Estimates, from a fitted model

Each compound, then its ML-estimated static dielectric constant ε_s
CsNbZnO4 = 8.8
Zr3In2S6O27 = 11.5
Tb3ONSe2 = 16.7
Mn3Cr7IO13 (space group Pca21, orthorhombic) = 10.6
Re3S7Br7 = 6.6
BaMg2N2 = 18.3
Sr3LaNb2.7Ta0.3O12 = 39.5
TmV0.1Bi1.9FO4 = 31.1
Tl3GaCl6 = 16.5
SiZnS3 = 10.3
Cs6Br3N = 9.1
RbYSe2 = 10.5
PbTi0.84Hf0.16O3 = 121
Mg0.87Cd0.13MnO3 (space group Pnma, orthorhombic) = 18.5
CeK2As2O8 = 8.8
Sr2LaNbO6 = 32.7